Approximate values: calculated results with some random noise added.

For H_{i} diffusion in Si (Fd-3m, No. 227, diamond-cubic, q=+1), the approximate r²SCAN migration energy (Em) for three-dimensional transport is 0.41 eV.
As for N migration by the vacancy mechanism in C (Fd-3m, diamond-cubic, on C's site, paired with a vacancy of C, charge 0, unpaired electrons: 1), the migration energy (Em) for three-dimensional transport with approximate r²SCAN comes out at about 5.53 eV.
[approximate HSE] The [0 1 0] migration barrier for Pd_{i} diffusion in Al2O3 (C2/m, No. 12, θ-phase, q=+2) is 1.1 eV.
Approximate r²SCAN | As migration by the interstitial mechanism in Al2O3 (R-3c, corundum, charge -1) | migration energy (Em) for three-dimensional transport | about 1.40 eV
With approximate HSE, the migration energy (Em) for three-dimensional transport for Zr_{i} diffusion in BN (F-43m, No. 216, zinc-blende, q=+2) is about 4.1 eV.
Checked the approximate r²SCAN migration energy (Em) for three-dimensional transport for B_{i} diffusion in TiN (Fm-3m, No. 225, rock-salt) and got about 0.9 eV.
